Surrogate-model predictions

We ran surrogate HSE06 on a complex of a nitrogen dopant on an oxygen site and a scandium dopant on a hafnium site (N_{O}–Sc_{Hf}) in baddeleyite-type hafnium oxide (remark: shallow levels aren't counted) and found that its (5+/4+) thermodynamic transition level below the conduction band edge is 5.33 eV. When Ca on Al's site next to Sr on Al's site in wurtzite AlN (P63mc) is calculated with ML-HSE06 (remark: shallow levels aren't counted), the (+/0) thermodynamic transition level below the conduction band edge is 4.82 eV.